Task: estimate the ML-r2SCAN+rVV10 result for the triclinic WSe₂F₂ (001) surface (P1̄).
Answer: E_vac − E_VBM 6.15 eV

Task: estimate the ML-DFT (r2SCAN) result for a (112̄) slab of monoclinic GaHfF₇ (gallium hafnium fluoride) (P2₁/c).
Answer: E_vac − E_VBM 9.92 eV

Q: What does ML-DFT (r2SCAN) give for the orthorhombic CdCN₂ (001) surface (Pbcm)?
A: The E_vac − E_VBM is 5.37 eV.

Task: estimate the ML-DFT (r2SCAN) result for a (001) slab of tetragonal NaMnSb (sodium manganese antimonide) (P4/nmm).
Answer: E_vac − E_VBM 2.75 eV

Q: What does ML-r2SCAN+rVV10 give for a (401̄) slab of monoclinic Cu₂HfTe₃ (copper hafnium telluride) (C2/m)?
A: The E_vac − E_VBM is 4.77 eV.

Q: What does ML-r2SCAN+rVV10 give for the triclinic Sr₃BSbAs₂ (011) surface (P1)?
A: The E_vac − E_VBM is 3.65 eV.

Q: What does ML-DFT (r2SCAN) give for a (213̄4) slab of rhombohedral Lu₃AlO₆ (lutetium aluminum oxide) (R3̄)?
A: The E_vac − E_VBM is 4.83 eV.

Q: What does ML-DFT (r2SCAN) give for a (010) slab of orthorhombic Fe₂HfO₅ (iron hafnium oxide) (Pbam)?
A: The E_vac − E_VBM is 6.36 eV.

Q: What does ML-r2SCAN+rVV10 give for the (10-14) surface of Li4GaAl3O8 (R-3m)?
A: The E_vac − E_VBM is 5.92 eV.

Q: What does ML-DFT (r2SCAN) give for a (101̄) slab of monoclinic NiSc₂S₃ (nickel scandium sulfide) (C2/c)?
A: The E_vac − E_VBM is 4.47 eV.

Q: What does ML-r2SCAN+rVV10 give for a (0001) slab of trigonal Ba₂Te₃ (barium telluride) (P3̄1m)?
A: The E_vac − E_VBM is 5.49 eV.

Task: estimate the ML-r2SCAN+rVV10 result for a (001) slab of monoclinic Na₂SrThSe₄ (sodium strontium thorium selenide) (P2/m).
Answer: E_vac − E_VBM 3.97 eV

Q: What does ML-r2SCAN+rVV10 give for a (100) slab of tetragonal K₄US₅ (potassium uranium sulfide) (I4)?
A: The E_vac − E_VBM is 4.32 eV.

Q: What does ML-r2SCAN+rVV10 give for the cubic GeSi (210) surface (F4̄3m)?
A: The E_vac − E_VBM is 4.97 eV.

Task: estimate the ML-r2SCAN+U+rVV10 result for the orthorhombic MgBaH₃Br (100) surface (Pnma).
Answer: E_vac − E_VBM 5.72 eV

Q: What does ML-r2SCAN+rVV10 give for a (101̄1) slab of hexagonal Li₃Bi intermetallic (P6₃/mmc)?
A: The E_vac − E_VBM is 3.24 eV.

Q: What does ML-r2SCAN+rVV10 give for the orthorhombic YO₂H (110) surface (Cmc2₁)?
A: The E_vac − E_VBM is 5.58 eV.

Q: What does ML-r2SCAN+rVV10 give for the orthorhombic Zn₂HgTe₂S (110) surface (Cmc2₁)?
A: The E_vac − E_VBM is 5.60 eV.

Q: What does ML-DFT (r2SCAN) give for a (111) slab of cubic Li₆MgCl₈ (lithium magnesium chloride) (Fm3̄m)?
A: The E_vac − E_VBM is 7.31 eV.

Task: estimate the ML-r2SCAN+rVV10 result for a (110) slab of cubic LiCdAs (lithium cadmium arsenide) (F4̄3m).
Answer: E_vac − E_VBM 4.34 eV

Task: estimate the ML-DFT (r2SCAN) result for the tetragonal SeO₂F₂ (001) surface (I4₁md).
Answer: E_vac − E_VBM 9.65 eV

Task: estimate the ML-r2SCAN+rVV10 result for a (011) slab of orthorhombic CsLiPaSe₃ (cesium lithium protactinium selenide) (Cmcm).
Answer: E_vac − E_VBM 3.08 eV

Task: estimate the ML-r2SCAN+U result for a (011̄5) slab of rhombohedral MgNiO₂ (magnesium nickel oxide) (R3̄m).
Answer: E_vac − E_VBM 4.99 eV

Q: What does ML-DFT (r2SCAN) give for the (010) surface of YAlN2 (Pna21)?
A: The E_vac − E_VBM is 3.35 eV.

Q: What does ML-DFT (r2SCAN) give for a (012) slab of monoclinic BaY₂SnSe₆ (barium yttrium tin selenide) (P2₁/m)?
A: The E_vac − E_VBM is 5.51 eV.

Q: What does ML-r2SCAN+rVV10 give for a (101̄) slab of monoclinic CdS₃ (cadmium sulfide) (P2₁/m)?
A: The E_vac − E_VBM is 5.26 eV.

Task: estimate the ML-DFT (r2SCAN) result for a (101̄1) slab of trigonal Lu₂O₃ (lutetium oxide) (P3̄m1).
Answer: E_vac − E_VBM 6.04 eV

Q: What does ML-DFT (r2SCAN) give for the (30-2) surface of Mg2Ge2AsP3 (C2)?
A: The E_vac − E_VBM is 5.43 eV.

Q: What does ML-r2SCAN+rVV10 give for the (10-2) surface of MgZn3S8O4 (P21/c)?
A: The E_vac − E_VBM is 5.69 eV.

Q: What does ML-DFT (r2SCAN) give for the trigonal Sc₂CaBaCO₇ (0001) surface (P3̄m1)?
A: The E_vac − E_VBM is 3.80 eV.

Task: estimate the ML-r2SCAN+rVV10 result for a (0001) slab of trigonal Mg₂Ga₂S₅ (magnesium gallium sulfide) (P3̄m1).
Answer: E_vac − E_VBM 5.70 eV

Task: estimate the ML-r2SCAN+rVV10 result for a (100) slab of monoclinic MnGa₂S₄ (manganese gallium sulfide) (Pm).
Answer: E_vac − E_VBM 6.07 eV